Estimates, from a fitted model

For each compound: ML-estimated Debye temperature Θ_D [K]; ML-estimated atomic volume [Å³]; ML-estimated total thermal conductivity [W/(cm K)]; ML-estimated enthalpy of formation ΔH_f [eV/atom]
Mo4Ge20Sb is 390, 17.50, 0.09, -0.06
La3Mn4Si4 is 340, 19.95, 0.032, -0.59
Rb2Pr7H5O14 (space group P21/c) is 320, 14.30, 0.017, -2.8
Nb0.103Ta0.927S2 is 250, 19.43, 0.10, -1.2
Zn5O3 is 350, 12.95, 0.040, -1.2
CuSm2B6 is 650, 11.17, 0.27, -0.58
Zn0.27Be0.73Se is 390, 18.45, 0.15, -0.9
Te2Pd0.74Au0.26 is 200, 24.7, 0.13, -0.24
Cu5S4 is 280, 16.17, 0.032, -0.27
Al6Fe6Y is 510, 14.16, 0.11, -0.35
Li0.24Ag0.06TaS2 is 250, 18.72, 0.020, -1.2
Cs3Mg2AsO6 is 270, 18.29, 0.011, -2.3
W2Ni2BaSr3O12 is 420, 12.56, 0.025, -2.6
K2TbO3 is 310, 17.84, 0.026, -2.6
FeRh4La is 280, 16.82, 0.13, -0.40
HoNFe14 (space group Imma, No. 74) is 400, 12.58, 0.11, -0.10
F2 is 160, 15.15, 0.023, -0.22
Ca2P3Ag is 340, 20.8, 0.020, -0.9
MnO6Sr2Tb is 460, 13.24, 0.022, -3.0
CaCu1.302Au0.558P2 (space group I4/mmm, No. 139) is 290, 17.03, 0.13, -0.63
MnHo2 is 190, 25.3, 0.019, -0.09
Ca5Bi3 is 200, 32.2, 0.015, -0.9
Fe2Cu is 380, 12.05, 0.57, 0.09
MgRuYb4 (space group F-43m, No. 216) is 160, 28.0, 0.011, -0.21
Sm0.5Ho0.5 (space group P6_3/mmc, No. 194) is 170, 31.9, 0.09, -0.05
Sr2Fe2Sb2OF2 is 250, 18.91, 0.018, -2.0
Ta0.97Hf0.03 is 260, 18.23, 0.44, -0.03
TlSe8Cl5 is 140, 28.4, 0.0060, -0.33
Ti2LaSr4 (space group I4/mmm, No. 139) is 160, 38.8, 0.018, 0.06
SbPd2 is 190, 16.92, 0.15, -0.50
SnCu2Nb is 240, 15.39, 0.21, -0.13
Sn5RhCe is 230, 24.2, 0.15, -0.56